Neural-network predictions for known or invented materials:

[ML-r2SCAN] O8Ti3Zn2 [Pc]: electron effective mass = 3 m_e
[ML-r2SCAN] film of YGa on CdSe(000-1): interface energy = -1.6 J/m²
[ML-r2SCAN with hybrid band edges] a-Mg2Sc2O5/Si3Ge gate stack (remark: a learned potential made the glass; this method failed a lab check): electron barrier = 2.0 eV
[ML-r2SCAN+rVV10] Ag4AsK2S8Sb [P4/nmm]: electron effective mass = 0.4 m_e
[ML-DD-RSH-CAM] SI2O6 [C2/c], F on O's site (remark: further charges may be stable): transition level above valence band (0/-1) = 2.6 eV
[ML-r2SCAN+rVV10] Ag2NiPd [R3m]: plasma frequency = 5.8 eV
[an ML model of a dielectric-dependent hybrid with spin–orbit coupling] KNb0.75Ta0.25O3–PbTiO3 heterointerface, (001) orientation, at the in-plane lattice constant of SrGeO3 (remark: this method failed a lab check): hole barrier from the first layer into the second = -1.3 eV
[ML-r2SCAN] Sb2Se [P4/nmm]: formation energy = 0.0 eV/atom
[ML-r2SCAN+rVV10] LuMgAsS [P3m1], (01-13) surface: surface energy = 0.9 J/m2
[ML-r2SCAN] B4KN4 [R-3m], neutral N vacancy defect, N-rich regime: formation energy = 6.2 eV
[ML-r2SCAN+rVV10 with HSE06 band edges] P42/n Nb3Si(100) on Ia-3 Dy2O3(110) (remark: this method failed a lab check; 4f levels left out): electron barrier = 1.3 eV
[ML-r2SCAN with HSE06 band edges] film of LaCu2 on ZnS(001) (remark: this method failed a lab check): electron barrier = 0.7 eV
[ML-r2SCAN with hybrid band edges] a-Ge0.8Mg0.2O1.8/GaN gate stack (remark: a learned potential made the glass; this method failed a lab check): electron barrier = 1.1 eV
[ML-r2SCAN] TaPd2 on AlGaN2(000-1): interface energy = 1.7 J/m²
[ML-r2SCAN+rVV10 with HSE06 band edges] 4H-structured SiC(11−20) with a Pd(111) overlayer: electron barrier = 1.8 eV
[ML-r2SCAN] Cd3Mn3Rh24Zr11 [R3m]: bulk modulus = 189 GPa
[ML-r2SCAN] VSiAs [C2/m], neutral As vacancy, As-rich: formation energy = 1.8 eV
[ML-r2SCAN+rVV10, from the Fermi surface] Hf2P2Te4Zr3 [R-3m]: mean plasma frequency = 2.5 eV
[ML-DD-RSH-CAM] Cu2CdSnS4 [I-42m], Pm on Cd's site (remark: further charges may be stable; 4f levels left out): transition level above valence band (+1/0) = 1.6 eV
[ML-HSE06] InO6SbSr2 [P21/m]: predicted band gap = 3.2 eV
[ML-r2SCAN+rVV10 with HSE06 band edges] P4/mmm TiAl(001) on Fm-3m CaS(100) (remark: this method failed a lab check): electron barrier = 0.2 eV
[ML-HSE06] AlLiO6Si2 [C2/c], Ni atom occupying a Li lattice site (remark: further charges may be stable): transition level above valence band (+1/0) = 4.8 eV
[ML-HSE06] CuBSe2 [I-42d], (110) surface, from the bulk band edges: ionization potential = 5.4 eV
[ML-r2SCAN with HSE06's shift] glassy Ti0.7P0.24Al0.06O2.09 (remark: a learned potential made the glass; this method failed a lab check): predicted Tauc gap = 4.1 eV